* C14H4N2O8Zn2 in #136: ML-r²SCAN+rVV10 compression modulus 31.5 GPa
* Pm-3m KNiF3(110) on I-42d ZnGeAs2(110): ML-r²SCAN+rVV10 (remark: this method failed a lab check) work of separation per unit area 0.87 J/m^2